TiCO4 (space group I-4m2) | ML-r2SCAN | high-frequency dielectric constant ε∞ 4.57
Ti2GaN(0001)/Ge2ON2(110) | ML-r2SCAN+rVV10 (remark: this method failed a lab check) | work per unit area to separate the interface into two free surfaces 4.11 J/m²